Machine-learning estimates, not calculations

surrogate r2SCAN+rVV10 run on Fd-3m Bi₂Ir₂O₇(111)/Fm-3m Rb₂PtCl₆(111) (remark: this method failed a lab check: work of separation) finished: ideal work of separation (W_sep) = 0.87 J m⁻²
surrogate r2SCAN+rVV10 run on Cmcm CrB(010) on Pm-3n Cr3Si(100) finished: ideal work of separation (W_sep) = 5.25 J m⁻²
surrogate r2SCAN+rVV10 run on R32 Ni₃S₂(01-12)/Pnma LaFeO₃(100) (remark: this method failed a lab check: work of separation) finished: ideal work of separation (W_sep) = 1.78 J m⁻²
surrogate r2SCAN+rVV10 run on Pm-3m TiRe(100)/Fm-3m K₂O(111) (remark: this method failed a lab check: work of separation) finished: ideal work of separation (W_sep) = 0.69 J m⁻²
surrogate r2SCAN+rVV10 run on R3c BiAlO₃(11-20)/Fm-3m CeO₂(110) finished: ideal work of separation (W_sep) = 1.6 J m⁻²
surrogate r2SCAN+rVV10 run on Fm-3m ScS(100)/R-3m Bi₂Te₃(0001) (remark: this method failed a lab check: work of separation) finished: ideal work of separation (W_sep) = 0.7 J m⁻²
surrogate r2SCAN+rVV10 run on Au(111) deposited on VB(111) (remark: this method has passed no lab check, and failed one on pairs that react) finished: separation work = 3.01 J m⁻²
surrogate r2SCAN+rVV10 run on Fm-3m ThN(100)/P4/nmm Ba₂OTe(001) (remark: this method failed a lab check: work of separation) finished: ideal work of separation (W_sep) = 0.71 J m⁻²